Estimates, from a fitted model

# ML-estimated elastic stiffness constant C33 [GPa]
SrH2O2 is 35.5
YCo0.3Ni0.7BO is 259
Ni3Nb2O8 is 287
La0.22Al0.78N is 286
AlC6 is 205
tetragonal AgSmTe2 (I-42d, no. 122) is 66
Pt2SiO4 (R-3) is 332
Y3Ni10Mn3B2 is 255